A fitted model's guesses for real and hypothetical materials (not first-principles results)

According to ML-DFT (r2SCAN), Hf6Rh [I4/mmm] has an interband ε2 (5 eV) of 9.2.
According to ML-r2SCAN+rVV10, Mg2NiP2 [C2/m] has a colour CIELAB (L*) of 67.4.